About these data: all values are estimated by a machine-learned model of the named method and are neither calculated nor measured. Some random noise has been added.

For the work of separation after relaxation of the Sn(100)/C49-type TiSi$_2$(001) junction incorporating an amount of chlorine equivalent to 1/2 ML (remark: not checked against measurements), estimated r²SCAN yields 0.3 J m⁻².
The binding energy (positive if they attract) (between neutral defects) that estimated HSE06 assigns to Bi on O's site next to Se on O's site in ZrSiO4 (I41/amd) is 0.91 eV.
Question: For Fe(110) in contact with Co-terminated CoSi(111) across an interface containing manganese at a dose of 1.4e15 cm^-2 (remark: not checked against measurements), what is the work of separation (relaxed separated slabs minus the joined interface, per unit area, with the impurity on its preferred side) in estimated r²SCAN? Answer: 4.6 J m⁻².
Evaluating the work of separation after relaxation for Cu(111) on YTaO$_4$(010) with sulfur at 13.0 atoms per nm² trapped beneath the film (remark: not checked against measurements) with estimated r²SCAN gives 0.3 J m⁻².
Turning to In(101)/BaF$_2$(111) with an amount of sulfur equivalent to 0.86 ML between film and substrate (remark: not checked against measurements), the estimated r²SCAN work of separation amounts to about 0.3 J m⁻².
Here the neutral-interstitial binding energy for an interstitial chlorine atom added to the ZnV complex in diamond-cubic Ge is given by estimated HSE06 as 3.4 eV.
The E_bind (positive means attraction) for neutral pair from neutral constituents for the Co–O complex (Co_Si–O_i) in diamond cubic silicon, according to estimated HSE06, is 0.48 eV.
Method: estimated HSE06; property: binding energy of the complex (> 0 is attractive) for neutral pair from neutral constituents; structure: a defect pair of Al substituting for La and Y substituting for La in hexagonal La2O3; value: about 0.5 eV.
